Machine-learning estimates, not calculations

* C (Fd-3m), extra H atom between lattice sites adjacent to an extra Co atom between lattice sites: estimated HSE06 fixed-charge binding energy for Co_i(+1) + H_i(-1) → Co_i–H_i(0) 2.73 eV
* silicon, Zr substituting for Si paired with a Cl atom at an interstitial site: ML-estimated HSE06 binding energy evaluated at the valence band's top 0.54 eV
* monoclinic ZrO2, B on Zr's site next to Be on Zr's site: estimated HSE06 binding energy (attraction positive) for B_Zr(0) + Be_Zr(+1) → B_Zr–Be_Zr(+1) 1.4 eV
* polar orthorhombic HfO2 (Pca21), Al at a site normally held by Hf adjacent to one Na atom in place of a host Hf atom: surrogate HSE06 fixed-charge binding energy for Al_Hf(-1) + Na_Hf(-1) → Al_Hf–Na_Hf(-2) 0.98 eV